Machine-learning estimates, not calculations

formula & space group & case & functional & remark & result \\
\hline
Ge (germanium) & - & complex of an interstitial Co atom and a substitutional Te atom & ML-estimated DFT-HSE06 & shallow levels aren't counted & transition level ε(3+/2+) measured down from the CBM 0.3 eV \\
monoclinic zirconia & P2$_1$/c, no. 14 & complex of a Nb-on-Zr substitution and an As-on-O substitution & ML-estimated DFT-HSE06 & shallow levels aren't counted & transition level ε(6+/4+) measured down from the CBM 3.58 eV \\
alpha-alumina & R-3c, no. 167 & complex of a Re-on-Al substitution and a Nb-on-Al substitution & ML-DFT-HSE06 & shallow levels aren't counted & transition level ε(+/0) measured down from the CBM 3.19 eV \\
HfZrO$_4$ (HZO) & Pc, no. 7 & complex of a P-on-O substitution and a Mg-on-Zr substitution, ordered alloy & surrogate DFT-HSE06 & shallow levels aren't counted & transition level ε(+/-) measured down from the CBM 2.49 eV \\
monoclinic HfO2 & P21/c & C on Hf's site next to interstitial Li & estimated DFT-HSE06 & shallow levels aren't counted & transition level ε(2+/+) measured down from the CBM 5.14 eV \\
4H-silicon carbide & - & complex of a Bi-on-C substitution and an As-on-Si substitution & ML-estimated DFT-HSE06 & shallow levels aren't counted & transition level ε(2+/0) measured down from the CBM 1.18 eV \\
bixbyite indium oxide & Ia-3, no. 206 & complex of a Sr-on-In substitution and a Mo-on-In substitution & ML-estimated DFT-HSE06 & shallow levels aren't counted & transition level ε(2+/+) measured down from the CBM 0.59 eV \\
Si (silicon) & - & complex of an interstitial Be atom and a substitutional Sn atom & estimated DFT-HSE06 & shallow levels aren't counted & transition level ε(2+/0) measured down from the CBM 0.67 eV \\
zircon (ZrSiO$_4$) & - & complex of a Li-on-Si substitution and a Cu-on-Si substitution & surrogate DFT-HSE06 & shallow levels aren't counted & transition level ε(3-/4-) measured down from the CBM 3.56 eV \\